Estimated by a model fitted to DFT

{"compound": "zinc-blende ZnSe", "system": "gallium at a zinc site next to silicon replacing a zinc atom", "method": "surrogate HSE06", "binding energy at E_F = mid-gap [eV]": -0.56}
{"compound": "cubic In2O3", "system": "complex of a Fe atom occupying an In site and a missing In atom", "method": "ML-HSE06", "reaction energy gain for Fe_In(0) + v_In(+2) → Fe_In–v_In(+2) [eV]": 0.35}
{"compound": "GaN", "space_group": "P63mc", "system": "interstitial F atoms carrying total charge +1, wurtzite", "method": "surrogate HSE06", "long-range migration barrier [eV]": 2.18}
{"compound": "B3 AlAs", "system": "one Cu atom in place of a host Al atom directly beside the N interstitial", "method": "ML-estimated HSE06", "binding energy associated with Cu_Al(0) + N_i(+1) → Cu_Al–N_i(+1) [eV]": 0.59}
{"compound": "Si3N4", "system": "Cd interstitial in the 0 charge state, β-phase", "method": "ML-predicted r2SCAN", "long-range migration barrier [eV]": 0.09}
{"compound": "θ-Al2O3", "system": "complex of the Ga_Al substitutional defect and substitutional Re on the Al site at nearest-neighbour separation", "method": "ML-HSE06", "neutral complex dissociation energy [eV]": 0.03}
{"compound": "m-ZrO2", "system": "Na_Zr-V_Zr pair", "method": "ML-HSE06", "binding energy at E_F = the conduction band's bottom [eV]": -1.45}
{"compound": "wurtzite ZnO", "space_group": "P63mc", "system": "V_Zn-Li_i complex", "method": "ML-estimated HSE06", "remark": "shallow levels aren't counted", "ε(+1/0) − E_V [eV]": 0.08}
{"compound": "monoclinic HfO2", "system": "interstitial K next to interstitial N", "method": "ML-HSE06", "remark": "shallow levels aren't counted", "0/-2 thermodynamic level below the CBM [eV]": 2.24}
{"compound": "alpha-quartz GeO2", "space_group": "P3121", "system": "nearest-neighbor pair of an extra, interstitial Fe atom and Hf substituting for Ge", "method": "ML-predicted HSE06", "remark": "shallow levels aren't counted", "energy of the +1/0 transition above the valence band top [eV]": 3.74}
{"compound": "4H-SiC", "space_group": "P63mc", "system": "Cd_Si-N_C pair", "method": "estimated HSE06", "remark": "shallow levels aren't counted", "E_C − ε(0/-1) [eV]": 2.38}
{"compound": "diamond", "system": "first-neighbour pair formed by Si substituting for C and the Bi_C substitutional defect", "method": "surrogate HSE06", "binding energy associated with Bi_C(+1) + Si_C(0) → Bi_C–Si_C(+1) [eV]": -1.71}